Q: What does ML-r2SCAN+rVV10 with HSE06 band edges give for HfO₂ (100) (polar orthorhombic hafnia type) covered by Ce (001)?
A: The Schottky barrier Φ_n is 1.42 eV.

Q: What does ML-r2SCAN+rVV10 with HSE06 band edges give for fluorite-structured CeO₂ (111) covered by Nb (110)?
A: The Schottky barrier Φ_n is 0.67 eV.

Task: estimate the ML-r2SCAN+rVV10 with HSE06 band edges result for thortveitite-structured Y₂Si₂O₇ (110) covered by V (110).
Answer: Schottky barrier Φ_n 1.69 eV

Task: estimate the ML-r2SCAN+rVV10 with HSE06 band edges result for fluorite-structured CdF₂ (111) covered by La (111).
Answer: Schottky barrier Φ_n 0.01 eV